Estimated by a model fitted to DFT

{"formula": "Pd2Si (11-21) grown on NbSb2 (10-1)", "xc": "ML-r2SCAN+rVV10", "work of separation [J/m2]": 1.64}
{"formula": "Ti-ended Ti5Si3 (10−11) (Mn5Si3 structure) with an Al (111) overlayer", "xc": "ML-r2SCAN+rVV10", "remark": "this method has passed no lab check, and failed one on pairs that react", "work of separation [J/m2]": 2.97}
{"formula": "I4/mmm TiH2(101) on P42/mnm TiO2(110)", "xc": "ML-r2SCAN+rVV10", "remark": "this method failed a lab check: work of separation", "work of separation [J/m2]": 1.41}
{"formula": "TaRu (110) grown on Ba3P14 (010)", "xc": "ML-r2SCAN+rVV10", "remark": "this method failed a lab check: work of separation", "work of separation [J/m2]": 2.7}
{"formula": "Im-3m K(110) on I4/mmm Na2HgO2(110)", "xc": "ML-r2SCAN+rVV10", "remark": "this method failed a lab check: work of separation", "work of separation [J/m2]": 0.56}
{"formula": "Zr5Al3C (10-10) grown on Ba2CaWO6 (001)", "xc": "ML-r2SCAN+rVV10", "remark": "this method failed a lab check: work of separation", "work of separation [J/m2]": 1.54}
{"formula": "TaC (100) grown on VH2 (110)", "xc": "ML-r2SCAN+rVV10", "work of separation [J/m2]": 2.43}
{"formula": "LiZn (111) grown on Th (111)", "xc": "ML-r2SCAN+rVV10", "work of separation [J/m2]": 1.53}